Rough figures, taken from calculations and perturbed at random

formula & symmetry & system & method & result \\
\hline
monoclinic hafnium dioxide & P2$_1$/c, monoclinic & C-Li pair (C$_{O}$–Li$_{i}$) & approximate hybrid DFT (HSE06) & E$_b$ ((C$_{O}$–Li$_{i}$)$^{0}$ formed from C$_{O}^{-1}$ + Li$_{i}^{+1}$, positive means attraction) 0.66 eV \\
4H-carborundum & - & Ga-Sc pair (Ga$_{Si}$–Sc$_{Si}$) & approximate hybrid DFT (HSE06) & (−2/−1) level relative to the valence band maximum 1.78 eV \\